Surrogate-model predictions

crystal, method, remark, ideal work of separation [J m⁻²]
film of hexagonal Cd(0001) on scheelite-type SrZnF4(112), surrogate r2SCAN+rVV10, this method failed a lab check: work of separation, 0.42